{"formula": "B2O2S", "sg": "R32", "case": "at 300 K", "xc": "ML-DFT-r2SCAN", "phonon thermal conductivity of the isotopically pure crystal [W/(m·K)]": 7.7}
{"formula": "MnP-type NiSi(011)/Al3Sc(111) interface", "xc": "ML-r²SCAN+rVV10", "remark": "this method failed a lab check", "interface separation energy [J/m²]": 2.56}
{"formula": "Rb6Na4Hg5Se10", "sg": "P21/m, #11", "xc": "ML-r²SCAN+rVV10", "mh* [m_0]": 2.21}
{"formula": "zinc metasilicate", "sg": "R-3, #148", "case": "As_O defect", "xc": "ML-DFT-HSE06", "remark": "further charges may be stable", "(0/−) defect level above the top of the valence band [eV]": 3.65}
{"formula": "Ge2O3", "sg": "R-3c, #167", "xc": "ML-HSEsol", "estimated bandgap energy [eV]": 3.82}
{"formula": "Sr3IrAl2Sn3", "sg": "Pnn2", "xc": "ML-DFT-r2SCAN", "formation energy [eV/atom]": -0.59}
{"formula": "Sn3Au2F9(11-23) surface", "sg": "R-3c, #167", "xc": "ML-r²SCAN+rVV10", "specific surface energy [J/m²]": 0.24}
{"formula": "(NF4)2O3(Se2)6Se", "sg": "P31m, #157", "xc": "ML-HSE06+D3", "formation energy [eV/atom]": -0.64}
{"formula": "film of MoN on InP(110)", "xc": "ML-DFT-r2SCAN", "interfacial energy [J/m²]": -2.20}
{"formula": "film of Zr3Cu4Si2 on ZnTe(001)", "xc": "ML-DFT-r2SCAN", "interfacial energy [J/m²]": 0.55}
{"formula": "C15H11Cl2NO2", "sg": "P-1, #2", "xc": "ML-DFT-r2SCAN", "isotopically pure average lattice thermal conductivity at room temperature (r2SCAN, BTE) [W/(m·K)]": 1.45}
{"formula": "Tb3Pr2", "sg": "P21/c", "xc": "ML-PBEsol with spin–orbit coupling", "resistivity ρ at 300 K [μΩ·cm]": 167}
{"formula": "Ba3Nb4O12", "sg": "Fddd, #70", "xc": "ML-DFT-PBEsol", "formation energy [eV/atom]": -2.95}
{"formula": "single-layer MoS2/NiSi2(110)", "xc": "ML-r²SCAN+rVV10 with HSE06 band edges", "remark": "this method failed a lab check", "Schottky barrier Φn [eV]": 0.73}
{"formula": "Ge in Ni at 500 K", "xc": "ML-DFT-r2SCAN", "segregation free energy at grain boundaries (ΔF_seg) [eV]": -0.38}
{"formula": "Si0.61Sr0.39O1.32N0.2 glass", "xc": "ML-DFT-r2SCAN", "remark": "a learned potential made the glass", "ε(0)": 8.7}
{"formula": "Zr3B2F2", "sg": "P-3m1, #164", "xc": "ML-DFT-r2SCAN", "estimated bandgap energy [eV]": 0.00}
{"formula": "monolayer PdSe2 on Pb(100)", "xc": "ML-r²SCAN+rVV10", "rigid work of separation [J/m²]": 0.48}
{"formula": "K2ZnSb(SH)S3", "sg": "P-1, #2", "case": "F_S defect", "xc": "ML-r²SCAN with HSE06 band edges", "remark": "further charges may be stable", "(0/−) defect level above the top of the valence band [eV]": 2.22}
{"formula": "Sc2Ru3Ge(10-10) surface", "sg": "P63/mmc, #194", "xc": "ML-RPBE", "DFT-RPBE adsorption energy E_ads of N [eV]": -1.25}
{"formula": "Ho5W2O12", "sg": "C2/m, #12", "xc": "ML-DFT-r2SCAN", "remark": "4f levels left out", "estimated bandgap energy [eV]": 0.56}
{"formula": "Ba2MnTi2O7", "sg": "P-421m", "xc": "ML-r²SCAN+U", "remark": "without LO-TO splitting", "top zone-centre optical mode [cm-1]": 825}
{"formula": "Cs6Ti2O7", "sg": "P21/c, #14", "case": "at a temperature of 300 K", "xc": "ML-DFT-r2SCAN", "phonon thermal conductivity of the isotopically pure crystal [W/(m·K)]": 0.53}
{"formula": "LaCaAu4", "sg": "P6/mmm, #191", "xc": "ML-DFT-HSE06", "estimated bandgap energy [eV]": 0.00}
{"formula": "YGa2Al", "sg": "I-4m2", "case": "(102) surface", "xc": "ML-DFT-r2SCAN", "work function φ [eV]": 3.94}
{"formula": "Ti3In4As2N", "sg": "C2/c, #15", "xc": "ML-DFT-r2SCAN", "intraband plasma energy at the r2SCAN level [eV]": 3.11}
{"formula": "Fm-3m TiN(100) on I41/amd ZrSiO4(100)", "xc": "ML-r²SCAN+rVV10 with HSE06 band edges", "remark": "this method failed a lab check", "Schottky barrier Φn [eV]": 1.25}
{"formula": "(Al2O3)0.361(SrO)0.316(Y2O3)0.143(SiO2)0.18 glass", "xc": "an ML model of a learned potential", "mass density [g/cc]": 3.65}
{"formula": "TiCo2GeBi15Au18", "sg": "Fm-3m, #225", "case": "paired Ge-on-Ti and Ti-on-Ge antisites, charge: 0", "xc": "ML-DFT-r2SCAN", "defect formation energy E_form of a closely spaced antisite pair [eV]": 0.60}
{"formula": "Er10Sc5Al5Ru6", "sg": "I213, #199", "xc": "ML-DFT-r2SCAN", "K0 [GPa]": 84}
{"formula": "BiIn3Te2", "sg": "P-3m1, #164", "xc": "ML-r²SCAN+rVV10", "formation energy [eV/atom]": -0.26}
{"formula": "potassium diselenide", "sg": "I4/mmm, #139", "case": "F_Se defect", "xc": "ML-DFT-HSE06", "remark": "further charges may be stable", "(+/0) defect level above the top of the valence band [eV]": 0.50}